Output of a DFT surrogate for possibly hypothetical materials (not calculations)

According to ML-r²SCAN, amorphous Ge40Si4Te33Se23 (remark: a learned potential made the glass) has a low-frequency dielectric constant of 21.0. According to ML-r²SCAN, melt-quenched amorphous 55.3ZnO–25.8In₂O₃–11.3SnO₂–7.5HfO₂ (mol%) (remark: a learned potential made the glass) has a low-frequency dielectric constant of 15.5. According to ML-r²SCAN, amorphous Ta11Ga19Se70 (remark: a learned potential made the glass) has a low-frequency dielectric constant of 13.0. According to ML-r²SCAN, melt-quenched amorphous 32.5Ta₂O₅–50.3CaO–17.2SiO₂ (mol%) (remark: a learned potential made the glass) has a low-frequency dielectric constant of 14.0. At the ML-r²SCAN level, melt-quenched amorphous Mg₀.₇₄Si₀.₂₆O₀.₆₈₃N₀.₃₈₄ (remark: a learned potential made the glass) shows a low-frequency dielectric constant of 10.0. At the ML-r²SCAN level, melt-quenched amorphous 85.1GeO₂–7.5B₂O₃–7.5P₂O₅ (mol%) (remark: a learned potential made the glass) shows a low-frequency dielectric constant of 5.44. According to ML-r²SCAN, melt-quenched amorphous Sr₀.₈Zr₀.₂O₀.₅₈₈N₀.₄₀₈ (remark: a learned potential made the glass) has a low-frequency dielectric constant of 16.3. At the ML-r²SCAN level, melt-quenched amorphous N₂₈Si₄₅H₂₇ (2.261 g/cc) (remark: a learned potential made the glass) shows a low-frequency dielectric constant of 8.8. According to ML-r²SCAN, melt-quenched amorphous Sb₄₆Ga₆Se₄₈ (remark: a learned potential made the glass) has a low-frequency dielectric constant of 28.9. According to ML-r²SCAN, melt-quenched amorphous As₉W₈Sb₆Se₇₇ (remark: a learned potential made the glass) has a low-frequency dielectric constant of 11.5. According to ML-r²SCAN, melt-quenched amorphous Ba₇₄N₂₆ (2.402 g/cc) (remark: a learned potential made the glass) has a low-frequency dielectric constant of 17.1. At the ML-r²SCAN level, melt-quenched amorphous Zn₀.₇₁Al₀.₂₉O₀.₄₄₇N₀.₄₆₅ (remark: a learned potential made the glass) shows a low-frequency dielectric constant of 12.3. At the ML-r²SCAN level, melt-quenched amorphous 31.7Al₂O₃–39.4GeO₂–19.7ZrO₂–9.2La₂O₃ (mol%) (remark: a learned potential made the glass) shows a low-frequency dielectric constant of 12.3. According to ML-r²SCAN, amorphous Ga73La19Al8 oxide (remark: a learned potential made the glass) has a low-frequency dielectric constant of 13.6. According to ML-r²SCAN, amorphous As37Sn16Te26Ge21 (remark: a learned potential made the glass) has a low-frequency dielectric constant of 30.6. At the ML-r²SCAN level, melt-quenched amorphous Y₀.₇₉B₀.₂₁O₀.₈₁₄N₀.₄₅₈ (remark: a learned potential made the glass) shows a low-frequency dielectric constant of 18.4.